# ML estimates (not simulated directly)

Crystal & Space group & Functional & Colour CIELAB (L*) \\
\hline
BaIr2GaSn & P4/nmm & ML-r²SCAN & 78.5 \\
Ag₁₂Co₅FeLa₃Sc₉ & No. 166 & ML-r²SCAN & 79.1 \\
Sc2In3Sn2 & P-1 & ML-r²SCAN & 83.7 \\
lanthanum nickel palladium arsenide (La₂Ni₄PdAs₃) & No. 115 & ML-r²SCAN & 74.5 \\
intermetallic BaZn₂La & No. 38 & ML-r²SCAN & 80.7 \\
intermetallic La₇In₂Ga₈Cu & No. 63 & ML-r²SCAN & 79.1 \\
MnCu3Ga3 & R-3 & ML-r²SCAN & 78.7 \\
intermetallic La₂MgTi₄Ga₃ & No. 115 & ML-r²SCAN & 78.8 \\
intermetallic Ca₂Pt₂InGa₃ & No. 8 & ML-r²SCAN & 77.1 \\
lanthanum yttrium arsenide (La₂YAs₃) & No. 139 & ML-r²SCAN+rVV10 & 64.4 \\
intermetallic MgZn₃Ga & No. 11 & ML-r²SCAN & 90.3 \\
intermetallic Mg₂Al₄Zn₁₅Ru & No. 187 & ML-r²SCAN & 87.9 \\